Estimates from a network trained on simulations for possibly hypothetical materials (not first-principles results).

ML-DFT (r2SCAN) run on LiHN3O2 (space group P21/c) finished: ε(0) = 5.36
ML-DFT (r2SCAN) run on LaCdAsO4 (space group Pnma) finished: ε(0) = 13.1
ML-DFT (r2SCAN) run on CrK2F8 (space group C2/m) finished: ε(0) = 6.24
ML-DFT (r2SCAN) run on PbSr7Ba24O32 (space group R3m) finished: ε(0) = 37.9
ML-r²SCAN+rVV10 and PBEsol+U run on MgSe4 (space group C2/c) finished: ε(0) = 13.4
ML-DFT (r2SCAN) run on BiAl2Te4 (space group P4/nnc) finished: ε(0) = 17.0
ML-r²SCAN and r²SCAN+rVV10 run on Au2Cs2Te3 (space group C2/c) finished: ε(0) = 10.4
ML-hybrid DFT (HSE06) run on NaAs3H (space group P1) finished: ε(0) = 9.1
ML-DFT (r2SCAN) run on columbite calcium metaniobate finished: ε(0) = 18.7
ML-hybrid DFT (HSE06) run on Sr2Zr7O16 (space group R-3) finished: ε(0) = 19.5
ML-DFT (r2SCAN) run on Li4BH10N3 (space group I213) finished: ε(0) = 5.38
ML-DFT (r2SCAN) run on C5H7N5O2S (space group P21/c) finished: ε(0) = 4.33
ML-r²SCAN+U and HSE06 run on SrP4O11 (space group P21/c) finished: ε(0) = 5.60
ML-r²SCAN and r²SCAN+rVV10 run on Ba3Ge2Si2Te (space group P-1) finished: ε(0) = 15.7
ML-r²SCAN+U, with HSE06's ε∞ run on copper(II) gallate (space group P21/m) finished: ε(0) = 11.6
ML-DFT (r2SCAN) run on Sr2PuO4 (space group Pbam) finished: ε(0) = 14.2
ML-DFT (r2SCAN) run on GaAgK2F6 (space group R-3m) finished: ε(0) = 9.1
ML-r²SCAN and r²SCAN+rVV10 run on Fe2ZnTeSe3 (space group P1) finished: ε(0) = 12.5
ML-r²SCAN+rVV10 run on BaHfTeSe2 (space group Pnma) finished: ε(0) = 44.5
ML-DFT (r2SCAN) run on HgK2F4 (space group I4/mmm) finished: ε(0) = 10.6
ML-r²SCAN and PBEsol+U run on Ti2O3F2 (space group C2) finished: ε(0) = 44.0
ML-r²SCANh run on CuC3NH4I (space group P-1) finished: ε(0) = 4.59
ML-r²SCAN+rVV10 run on Sn2SrP3Se8 (space group P1) finished: ε(0) = 21.7
ML-r²SCAN and r²SCAN+rVV10 run on ScCsS2 (space group R-3m) finished: ε(0) = 13.4
ML-r²SCAN and r²SCAN+rVV10 run on rubidium zinc bromide (space group P21/c) finished: ε(0) = 6.03
ML-r²SCAN and r²SCAN+rVV10 run on Ag2Mg3K2GeS7 (space group P3m1) finished: ε(0) = 9.1
ML-DFT (r2SCAN) run on AgH2As3O9 (space group P-1) finished: ε(0) = 7.8
ML-r²SCAN+U, with HSE06's ε∞ run on melilite-type CoSr2Ge2O7 finished: ε(0) = 9.5
ML-r²SCAN, with HSE06's ε∞ run on TiHfSr4O8 (space group Cmmm) finished: ε(0) = 41.1
ML-r²SCAN and r²SCAN+rVV10 run on Sr3AsN (space group P21/c) finished: ε(0) = 21.8
ML-r²SCAN and HSE06 run on Ga3AlLi2HClO7 (space group Cc) finished: ε(0) = 6.10
ML-r²SCAN and r²SCAN+rVV10 run on BaGeF4 (space group P4/nmm) finished: ε(0) = 14.3